Approximate values: calculated results with some random noise added.

The value we adopt for the approximate PBE0 (−/+) thermodynamic transition level above the valence band edge of a B$_\text{Si}$-N$_\text{O}$ pair in hafnon (hafnium(IV) silicate) (remark: B_Si–N_O(+1) has rearranged away from the named sites) is about 2.92 eV.
With approximate HSE06, the (3−/−) thermodynamic transition level above the valence band edge for a Ge$_\text{Si}$-Ti$_\text{Si}$ pair in beta-trisilicon tetranitride (P6$_{3}$/m) (remark: Ge_Si–Ti_Si(-3) has rearranged away from the named sites; some electrons of Ge_Si–Ti_Si(-3) may be the host's own) is about 5.3 eV.
Next is Al on Zr's site next to Ta on Zr's site in monoclinic ZrO2 (P21/c), where approximate PBE0 puts the (−/0) thermodynamic transition level above the valence band edge at 4.9 eV.
In approximate HSE06, the (3+/4+) thermodynamic transition level above the valence band edge associated with a Be$_\text{Ga}$-N$_\text{O}$ pair in monoclinic gallia (remark: Be_Ga–N_O(+4) has rearranged away from the named sites; Be_Ga–N_O(+4) may not be converged; the host may rearrange around Be_Ga–N_O(+3); the host may rearrange around Be_Ga–N_O(+4)) is 1.56 eV.
According to approximate r2SCAN, the (2−/0) thermodynamic transition level above the valence band edge for a B$_\text{Si}$-Vac$_\text{N}$ pair in β-trisilicon tetranitride (remark: B_Si–v_N(-2) has rearranged away from the named sites) equals 4.18 eV.
Modelling a C$_\text{Si}$-Na$_\text{i}$ pair in α-quartz silicon(IV) oxide (P3$_{2}$21) (remark: C_Si–Na_i can rearrange into a lower defect) with approximate PBE0, one finds that the (+/2+) thermodynamic transition level above the valence band edge is 0.2 eV.
When a F$_\text{O}$-N$_\text{O}$ pair in c-indium sesquioxide is treated with approximate PBE0, the (+/2+) thermodynamic transition level above the valence band edge is 1.00 eV.
The approximate r2SCAN result for the (+/2+) thermodynamic transition level above the valence band edge of a F$_\text{C}$-Sc$_\text{Si}$ pair in 4H-carborundum is about 0.9 eV.
The table lists the approximate HSE06 (+/2+) thermodynamic transition level above the valence band edge for a W$_\text{Hf}$-Vac$_\text{O}$ pair in monoclinic hafnium dioxide (P2$_{1}$/c) as about 3.2 eV.
With exchange and correlation described by approximate r2SCAN, the (−/+) thermodynamic transition level above the valence band edge for a N$_\text{Se}$-Vac$_\text{Se}$ pair in ZnSe (zinc monoselenide) is about 1.28 eV.
For a C$_\text{Ga}$-S$_\text{N}$ pair in GaN (gallium mononitride) (remark: the host may rearrange around C_Ga–S_N(0)), the approximate HSE06 (0/+) thermodynamic transition level above the valence band edge is 2.6 eV.
Evaluating the (0/+) thermodynamic transition level above the valence band edge for Ti$_\text{Ge}$ in hexagonal germanium oxide with approximate PBE0 gives about 0.98 eV.
Turning to a Ga$_\text{Si}$-H$_\text{i}$ pair in low quartz (silicon(IV) oxide), the approximate r2SCAN (2−/0) thermodynamic transition level above the valence band edge amounts to 6.1 eV.
Approximate HSE06 | an In$_\text{Ga}$-H$_\text{i}$ pair in GaAs (gallium monoarsenide) | (−/+) thermodynamic transition level above the valence band edge | 0.58 eV
The approximate r2SCAN prediction for the (5−/4−) thermodynamic transition level above the valence band edge of Nb on Hf's site next to a vacancy of Hf in monoclinic HfO2 (P21/c) (remark: Nb_Hf–v_Hf(-4) may not be converged; Nb_Hf–v_Hf(-5) may not be converged; Nb_Hf–v_Hf can rearrange into a lower defect; at or just beyond a band edge in HSE06) is 4.64 eV.
Density functional theory with approximate r2SCAN puts the (2−/0) thermodynamic transition level above the valence band edge for a N$_\text{S}$-N$_\text{S}$ pair in molybdenite (molybdenum(IV) sulfide) (P6$_{3}$/mmc) (remark: N_S–N_S(-2) has its parts in two layers) at 0.15 eV.
